Q: What does ML-r2SCAN give for a (131) slab of Lu5Tl3Ge (C2/m, No. 12)?
A: The work function is 3.79 eV.

Task: estimate the ML-r²SCAN+rVV10 with HSE06 band edges result for a titanium diboride (10-11)/silicon disulfide (110) Schottky contact, fit 3 (remark: this method failed a lab check).
Answer: E_c − E_F at the interface 1.04 eV

Task: estimate the ML-HSE06 result for RbLaBeSe3 (Cmcm).
Answer: predicted VBM–CBM gap 3.01 eV

Task: estimate the ML-r²SCAN+U result for a (112) slab of VPO4 (Cmcm, No. 63) (from the bulk band edges).
Answer: ionisation energy 6.67 eV

Q: What does ML-r2SCAN give for La5B2N6 (P4/nmm)?
A: The K_0 is 135 GPa.

Q: What does ML-r2SCAN give for Mn4Ta2O9 (C2/m, No. 12)?
A: The ΔE_f is -2.54 eV/atom.

Task: estimate the ML-r2SCAN result for Au5In (Cmmm).
Answer: Drude plasma frequency 7.93 eV

Q: What does ML-r²SCAN with HSE06 band edges give for the Ag self-interstitial (Ag_i) in AgBiS2 (Pna21, No. 33) (under the most favorable growth conditions for the defect) (remark: further charges may be stable)?
A: The defect formation energy with E_F halfway between the VBM and CBM is 0.47 eV.

Q: What does an ML model of a learned potential give for amorphous Si42Y31Al22Ti5 oxide?
A: The mass density (ρ) is 3.40 g/cc.

Task: estimate the ML-r²SCAN+rVV10 with HSE06 band edges result for an aluminum(111)/SrMg2As2(10-11) Schottky contact, fit 4 (remark: this method failed a lab check).
Answer: E_c − E_F at the interface 0.85 eV

Task: estimate the ML-r2SCAN result for the Ga2AsSb(001)–BeCu interface.
Answer: interface energy 1.19 J/m2

Q: What does ML-r²SCAN+rVV10 give for a (110) slab of CsCdAlSe3 (C2221, No. 20)?
A: The ionisation energy is 4.80 eV.

Task: estimate the ML-r2SCAN result for a (101) slab of MoSb2S (P21/m, No. 11).
Answer: specific surface energy 0.37 J/m2

Q: What does ML-r2SCAN give for a pair of Ti_Se and Se_Ti antisite defects in Ti2Se3 (C2/c, No. 15) (charge: 0)?
A: The antisite pair formation energy (nearby sites) is 6.81 eV.

Task: estimate the ML-r2SCAN result for the amorphous SiO2/HfO2 interface modified by a layer of beryllium oxide (remark: a learned potential made the glass; this method failed a lab check; the HfO2 is largely crystalline).
Answer: shift in threshold voltage 0.054 V

Q: What does ML-r²SCAN+U give for SnMgF6 (R-3, No. 148)?
A: The K_0 is 25.5 GPa.